Surrogate-model predictions

{"formula": "monoclinic HfO2", "sg": "P2_1/c", "case": "carbon–potassium complex (C_O–K_i)", "xc": "estimated DFT-HSE06", "binding energy (positive if they attract) (C_O(-1) + K_i(+1) → C_O–K_i(0)) [eV]": 0.61}
{"formula": "h-BN", "sg": "P63/mmc", "case": "Ni on B's site next to a vacancy of N", "xc": "ML-predicted DFT-HSE06", "binding energy (positive if they attract) (Ni_B(-1) + v_N(+1) → Ni_B–v_N(0)) [eV]": 4.31}
{"formula": "diamond cubic Si", "sg": "Fd-3m", "case": "aluminum–potassium complex (Al_Si–K_i)", "xc": "ML-DFT-HSE06", "binding energy (positive if they attract) (Fermi level at mid-gap) [eV]": 0.58}
{"formula": "2H-WSe2", "case": "titanium–vacancy complex (TiW–VW)", "xc": "surrogate DFT-HSE06", "binding energy (positive if they attract) (Fermi level at the conduction band's bottom) [eV]": -0.72}
{"formula": "2H-MoS2", "case": "niobium–zirconium complex (NbMo–ZrMo)", "xc": "ML-DFT-HSE06", "binding energy (positive if they attract) (Fermi level at the valence band's top) [eV]": -0.19}
{"formula": "4H-SiC", "sg": "P63mc", "case": "Cd on Si's site next to P on Si's site", "xc": "estimated DFT-HSE06", "binding energy (positive if they attract) (Cd_Si(-2) + P_Si(+1) → Cd_Si–P_Si(-1)) [eV]": 1}
{"formula": "θ-Al2O3", "sg": "C2/m", "case": "tantalum–potassium complex (Ta_Al–K_i)", "xc": "surrogate DFT-HSE06", "binding energy (positive if they attract) (Ta_Al(-1) + K_i(+1) → Ta_Al–K_i(0)) [eV]": 1.14}
{"formula": "zinc blende GaAs", "sg": "F-43m", "case": "magnesium–tantalum complex (MgGa–TaGa)", "xc": "ML-DFT-HSE06", "binding energy (positive if they attract) (Mg_Ga(-1) + Ta_Ga(+2) → Mg_Ga–Ta_Ga(+1)) [eV]": 0.56}
{"formula": "rhombohedral LaAlO3", "sg": "R-3c", "case": "hafnium–cobalt complex (Hf_La–Co_i)", "xc": "ML-estimated DFT-HSE06", "binding energy (positive if they attract) (between neutral defects) [eV]": 0.77}
{"formula": "diamond-cubic Ge", "sg": "Fd-3m", "case": "Si on Ge's site next to Sn on Ge's site", "xc": "ML-predicted DFT-HSE06", "binding energy (positive if they attract) (Si_Ge(0) + Sn_Ge(0) → Si_Ge–Sn_Ge(0)) [eV]": 0.01}
{"formula": "beta-Si3N4", "sg": "P6_3/m", "case": "hafnium–vacancy complex (HfSi–VN)", "xc": "surrogate DFT-HSE06", "binding energy (positive if they attract) (between neutral defects) [eV]": 1.78}
{"formula": "HfZrO4", "sg": "Pc", "case": "Te on O's site next to Y on Zr's site, an ordered alloy", "xc": "surrogate DFT-HSE06", "binding energy (positive if they attract) (Te_O(0) + Y_Zr(-1) → Te_O–Y_Zr(-1)) [eV]": 0.21}
{"formula": "cubic Y2O3", "case": "fluorine–sulfur complex (FO–SO)", "xc": "estimated DFT-HSE06", "binding energy (positive if they attract) (F_O(-1) + S_O(0) → F_O–S_O(-1)) [eV]": 0.37}
{"formula": "monoclinic ZrO2", "sg": "P2_1/c", "case": "carbon–hydrogen complex (C_i–H_i)", "xc": "ML-estimated DFT-HSE06", "binding energy (positive if they attract) (C_i(+4) + H_i(+1) → C_i–H_i(+5)) [eV]": -0.32}
{"formula": "tetragonal rutile SnO2", "case": "calcium–zirconium complex (CaSn–ZrSn)", "xc": "estimated DFT-HSE06", "binding energy (positive if they attract) (Ca_Sn(-1) + Zr_Sn(0) → Ca_Sn–Zr_Sn(-1)) [eV]": 0.5}
{"formula": "wurtzite ZnO", "sg": "P63mc", "case": "Y on Zn's site next to a vacancy of Zn", "xc": "surrogate DFT-HSE06", "binding energy (positive if they attract) (between neutral defects) [eV]": 2.74}